crystal & symmetry & case & method & remark & result \\
\hline
In$_{3}$SbS$_{2}$(0 1 0) surface & Immm, No. 71 & - & ML-RPBE & - & RPBE adsorption energy of H 0.45 eV \\
germanium nitride & P$\bar{4}$3m, No. 215 & silicon-for-nitrogen substitution, growth conditions giving the lowest defect formation energy & ML-r2SCAN with HSE06 band edges & further charges may be stable & midgap formation energy 6.07 eV \\
Lu$_{3}$Tc/a-ZrO$_{2}$ interface & - & - & ML-DFT-r2SCAN & a learned potential made the glass; this method failed a lab check & effective work function of the metal on the dielectric 3.56 eV \\
SnTaAsO$_{6}$ & Cm, No. 8 & - & ML-DFT-r2SCAN & - & heat of formation -2.06 eV/atom \\
amorphous In80Si13Hf7 oxide & - & - & ML-r2SCAN+rVV10 & a learned potential made the glass & Young's modulus of elasticity 105 GPa \\
Mg3HfPt8 & P3m1 & - & ML-revTPSS & - & heat of formation -0.71 eV/atom \\
PdCoO$_{2}$(0001) [R$\bar{3}$m] on Te(10$\bar{1}$0) [P3$_{1}$21] & - & - & ML-r2SCAN+rVV10 & this method failed a lab check & work of separation (WoS) 3.02 J/m² \\
amorphous S76Al12P12 oxide & - & - & ML-DFT-r2SCAN & a learned potential made the glass & static dielectric constant 5.24 \\
Ca$_{3}$BiO$_{3}$Cl$_{3}$ & Pnma, No. 62 & - & ML-DD-r2SCANH with spin-orbit coupling & - & predicted E$_{gap}$ 6.61 eV \\
Al3Sc(111) on Zr-ended SrZrO3(010) (orthorhombic perovskite structure) & - & - & ML-r2SCAN+rVV10 with HSE06 band edges & - & Schottky barrier to the conduction band 1.37 eV \\
Ba$_{2}$Hf$_{3}$O$_{8}$ (barium hafnium oxide) & C2/m, No. 12 & (2 0 $\bar{1}$)-oriented surface & ML-DFT-r2SCAN & - & γ$_{surf}$ 0.76 J/m² \\
2L-AgCl & - & - & ML-r2SCAN+rVV10 & this method failed a lab check & reversible work of separation per unit interface area 0.307 J/m² \\
RbHoS$_{2}$(10$\bar{1}$4) [R$\bar{3}$m] on SrZn$_{2}$P$_{2}$(0001) [P$\bar{3}$m1] & - & - & ML-r2SCAN+rVV10 & this method failed a lab check & work of separation (WoS) 0.76 J/m² \\
Sc$_{3}$ZnGa$_{2}$ intermetallic & P$\bar{3}$m1, No. 164 & (01$\bar{1}$2)-oriented surface & ML-DFT-PBEsol & - & γ$_{surf}$ 1.42 J/m² \\
C$_{8}$H$_{12}$O$_{6}$P$_{2}$ & P$\bar{3}$m1, No. 164 & - & ML-HSE06, on the structure from r2SCANh & - & high-frequency dielectric constant (HSE06) 2.47 \\
Na$_{2}$SnSeS$_{2}$ & Imm2, No. 44 & neutral sodium vacancy, Na-rich growth conditions & ML-r2SCAN+rVV10 & - & formation enthalpy 3.46 eV \\
interface between Sc$_{3}$In and GaAs(110) & - & - & ML-DFT-r2SCAN & - & interfacial energy -1.51 J/m² \\
Mo(100) [Im$\bar{3}$m] contact to KMgF$_{3}$(110) [Pm$\bar{3}$m] & - & - & ML-r2SCAN+rVV10 with HSE06 band edges & this method failed a lab check & Schottky barrier to the conduction band 2.56 eV \\
K6Be8O11 & P-1 & - & ML-r2SCAN+U+rVV10 & - & shear modulus μ 26.7 GPa \\
Pt$_{5}$InSi (platinum indium silicide) & P4/mmm, No. 123 & - & ML-DFT-r2SCAN & - & heat of formation -0.60 eV/atom \\
Y$_{2}$Cu$_{2}$Zn intermetallic & Immm, No. 71 & (0 1 3)-oriented surface & ML-DFT-r2SCAN & - & WF 3.34 eV \\
Cu$_{3}$Mo$_{4}$O$_{15}$ (copper molybdenum oxide) & Cc, No. 9 & - & ML-r2SCAN+U+rVV10 & - & predicted E$_{gap}$ 1.97 eV \\
SrNiCu intermetallic & P4$_{2}$/nmc, No. 137 & Ni/Cu site exchange, charge: 0 & ML-DFT-r2SCAN & - & antisite pair formation energy (nearby sites) 0.20 eV \\
melt-quenched amorphous Zn$_{23.9}$Sn$_{9}$W$_{6.3}$O$_{60.8}$ & - & - & ML-r2SCAN+rVV10 & a learned potential made the glass & formation energy per atom -1.79 eV/atom \\